Output of a DFT surrogate for known or invented materials

[ML-HSE06 with spin–orbit coupling] In0.6875Al0.3125As0.25Sb0.75/Al0.25Ga0.75Sb on AlSb(001) (remark: this method failed a lab check): valence band step from the second layer to the first layer = -0.04 eV
[ML-r2SCAN+U, with HSE06's ε∞] Bi2FeNb3O12 (Pc): static dielectric constant ε0 = 62.0
[ML-r2SCAN+rVV10] C24H26Ru (P-1): heat of formation = 0.00 eV per atom
[ML-r²SCAN] Ta3Sc/a-Al2O3 interface (remark: a learned potential made the glass; this method failed a lab check): EWF = 3.58 eV
[ML-r2SCAN with HSE06's shift] amorphous B40Al38Si22 oxide (remark: a learned potential made the glass; this method failed a lab check): estimated Tauc gap = 6.90 eV
[ML-r2SCAN+rVV10] monoclinic TaTlOBr2Cl2 (C2), neutral Ta vacancy, under tantalum-rich conditions: E_f = 11.78 eV
[an ML model of the study of adsorption in HSE06+D4 (starting from r2SCAN's structures)] orthorhombic PtSrSb2 (Cmcm), (0 1 0) surface: ΔE_ads(CO) at the HSE06-D4 level = -0.75 eV
[ML-r2SCAN+rVV10] amorphous zirconium-boron-nitrogen-hydrogen (57 at.% Zr, 13 at.% B, 11 at.% N and 19 at.% H, ρ = 1.892 g/cm³) (remark: a learned potential made the glass): formation energy per atom = -0.62 eV per atom